Neural-network predictions for known or invented materials (not calculations):

Calculations on Sr0.5Ca0.5TiO3/KTaO3 on Ba0.5Ca0.5Hf0.75Ge0.25O3(001) with an ML model of a dielectric-dependent hybrid with spin–orbit coupling (remark: this method failed a lab check) yield a VBM of Sr0.5Ca0.5TiO3 relative to KTaO3 of 0.31 eV. Calculations on BaZr0.75Ti0.25O3/YGa0.5In0.5O3 on PbZr0.5Sn0.5O3(001) with an ML model of a dielectric-dependent hybrid with spin–orbit coupling (remark: this method failed a lab check) yield a VBM of BaZr0.75Ti0.25O3 relative to YGa0.5In0.5O3 of -0.08 eV. Calculations on the β-(AlxGa1−x)2O3 (x = 0.625)/β-(InxGa1−x)2O3 (x = 0.125) heterojunction (substrate: β-AlGaO3(001)) with an ML model of a dielectric-dependent hybrid with spin–orbit coupling (remark: this method failed a lab check) yield a VBM of β-Al1.25Ga0.75O3 relative to β-In0.25Ga1.75O3 of -0.28 eV. With an ML model of a dielectric-dependent hybrid with spin–orbit coupling, we obtain for LaScO3/BaZr0.5Ti0.5O3 on SrTiO3(001) (remark: this method failed a lab check) a VBM of LaScO3 relative to BaZr0.5Ti0.5O3 of 0.18 eV. Calculations on the SrSnO3/LaScO3 heterojunction (substrate: PbHfO3(001)) with an ML model of a dielectric-dependent hybrid with spin–orbit coupling (remark: this method failed a lab check) yield a VBM of SrSnO3 relative to LaScO3 of -0.57 eV. With an ML model of a dielectric-dependent hybrid with spin–orbit coupling, we obtain for the β-Al0.5In0.25Ga1.25O3/β-Al1.25In0.25Ga0.5O3 heterojunction (substrate: β-Al1.25In0.5Ga0.25O3(−201)) (remark: this method failed a lab check) a VBM of β-Al0.5In0.25Ga1.25O3 relative to β-Al1.25In0.25Ga0.5O3 of 0.29 eV. Calculations on the LaAlxLu1−xO3 (x = 0.75)/KTaxNb1−xO3 (x = 0.25) heterojunction (substrate: SrTiO3(001)) with an ML model of a dielectric-dependent hybrid with spin–orbit coupling (remark: this method failed a lab check) yield a VBM of LaAl0.75Lu0.25O3 relative to KTa0.25Nb0.75O3 of 0.27 eV. With an ML model of a dielectric-dependent hybrid with spin–orbit coupling, we obtain for the PbSnO3/BiLuO3 heterojunction (substrate: SrZr0.5Hf0.5O3(001)) (remark: this method failed a lab check) a VBM of PbSnO3 relative to BiLuO3 of -0.43 eV. With an ML model of a dielectric-dependent hybrid with spin–orbit coupling, we obtain for the β-AlxIn1−xGaO3 (x = 0.5)/β-AlInxGa1−xO3 (x = 0.5) heterojunction (substrate: β-In0.25Ga1.75O3(010)) (remark: this method failed a lab check) a VBM of β-Al0.5In0.5GaO3 relative to β-AlIn0.5Ga0.5O3 of 0.25 eV. With an ML model of a dielectric-dependent hybrid with spin–orbit coupling, we obtain for the La0.5Bi0.5Ga0.25Sc0.75O3/SrxPb1−xHfO3 (x = 0.5) heterojunction (substrate: Sr0.5Pb0.5SnO3(001)) (remark: this method failed a lab check) a VBM of La0.5Bi0.5Ga0.25Sc0.75O3 relative to Sr0.5Pb0.5HfO3 of -0.12 eV. With an ML model of a dielectric-dependent hybrid with spin–orbit coupling, we obtain for the SrxPb1−xTiO3 (x = 0.5)/PbHfO3 heterojunction (substrate: K0.5Na0.5NbO3(001)) (remark: this method failed a lab check) a VBM of Sr0.5Pb0.5TiO3 relative to PbHfO3 of 0.25 eV. With an ML model of a dielectric-dependent hybrid with spin–orbit coupling, we obtain for the SrxPb1−xGeO3 (x = 0.5)/BiGaO3 heterojunction (substrate: BaTi0.75Ge0.25O3(001)) (remark: this method failed a lab check) a VBM of Sr0.5Pb0.5GeO3 relative to BiGaO3 of -0.25 eV.